Surrogate-model predictions (not calculations)

We ran ML-HSE06 on F on O's site in MgZnO2 (space group P3m1) (remark: further charges may be stable) and found that its trap level Et − Ev (+/0) is 3.50 eV.
When a native S interstitial in Ga3STe2 (space group C2/m, monoclinic) is calculated with ML-r2SCAN+rVV10 with HSE06 band edges (remark: further charges may be stable), the trap level Et − Ev (+/0) is 0.06 eV.
We ran ML-HSE06 on an O dopant on an As site in ordered Mg0.5Zn0.5SnAs2 (space group I-4, tetragonal) (remark: further charges may be stable) and found that its trap level Et − Ev (+/0) is 0.36 eV.
We ran ML-DD-RSH-CAM on Y on Zn's site in Zn4V2O9 (space group P21) (remark: further charges may be stable) and found that its trap level Et − Ev (+/0) is 3.40 eV.
We ran ML-HSE06 on an O dopant on a Cl site in Be2Cl6Te7 (space group Pnnm, orthorhombic) (remark: further charges may be stable) and found that its trap level Et − Ev (+/0) is 0.29 eV.
We ran ML-r2SCAN with HSE06 band edges on an Y dopant on a Zr site in ordered Ti0.125Zr0.875O2 (space group Immm, orthorhombic) (remark: further charges may be stable) and found that its trap level Et − Ev (+/0) is 0.45 eV.
When a F dopant on an O site in molybdenum oxide MoO3 (space group Pna2_1, orthorhombic) is calculated with ML-DD-RSH-CAM (remark: further charges may be stable), the trap level Et − Ev (+/0) is 3.30 eV.
We ran ML-r2SCAN with HSE06 band edges on a Cl dopant on an O site in calcium tantalum oxide Ca4Ta2O9 (space group P2_1/c, monoclinic) (remark: further charges may be stable) and found that its trap level Et − Ev (+/0) is 4.97 eV.
We ran ML-HSE06 on a native Si interstitial in CaF6Si (space group Fm-3m, cubic) (remark: further charges may be stable) and found that its trap level Et − Ev (+/0) is 6.29 eV.
We ran ML-r2SCAN with HSE06 band edges on interstitial Cr in Cr2W2O7 (space group P-1) (remark: further charges may be stable) and found that its trap level Et − Ev (+/0) is 1.25 eV.
When a P dopant on a Si site in BeS4SiTl2 (space group I-42m, tetragonal) is calculated with ML-HSE06 (remark: further charges may be stable), the trap level Et − Ev (+/0) is 1.33 eV.
We ran ML-HSE06 on a N dopant on an O site in O3SiSr (space group Pm-3m, cubic) (remark: further charges may be stable) and found that its trap level Et − Ev (+/0) is 1.14 eV.